Estimates, from a fitted model

For each compound: ML-estimated thermal conductivity [W/(m K)]; ML-estimated melting point [K]
SrSnTe3 is 0.50 994
Cs0.27Na0.73TbS2 is 2.0 1801
CsHoSe2 is 1.6 1731
MgCoPO5 is 3.9 1531
TmFeSb is 3.8 1736
Na3K2ZnBr7 is 0.57 721
RbNdTi2O6 is 2.0 1848
hexagonal SrSnS3 [P63cm, No. 185] is 1.1 1209
SrH2O2 is 8 1016
FeH3Br6 is 1.5 379
ErCuSCl2 is 1.2 1073
rhombohedral Ca1.004Mg0.982Fe0.011Cu0.0009Mn0.0021C2O6 [R-3, No. 148] is 5.8 1309
TbScP is 10 2049
LiRu4As12 is 3.8 1376
Ca6SeTe5 is 3.7 2103
Zr0.8Y0.2O1.926 is 2.1 2427
Rb3Bi2I6F3 is 0.31 756
Cd0.7Zn0.3Te is 2.6 1291
BeSi0.97Ge0.03As2 is 45 1657
Fe1.12Ir0.98Sb0.27Ge0.63 is 5.5 1386
Cs3NaSr3IrO12 is 1.2 1047
WS0.3Se1.7 is 24 1591
Cu3Ag5I2Cl8 is 0.25 595
KMnSb3Te6 is 0.70 848
RbBe4B2.4Mn0.6O9 is 4.5 1515
Bi3Al5O12 is 5.4 1682
Ti0.8Ge0.2O2 is 4.1 1794
MnI is 1.7 1034
Ce2RbAg3Te5 is 0.60 1242
KLi5S3 is 4.9 1358
NaLu(MoO4)2 is 2.8 1398
AgCoS2 is 3.5 1255